tetragonal ordered Ge0.4Sn0.6S2 [P-421m]
functional: ML-DFT (r2SCAN)
D_calc: 3.60 g/cm³

monoclinic Sc2Cu3Pt3 [Pm]
functional: ML-DFT (r2SCAN)
D_calc: 12.0 g/cm³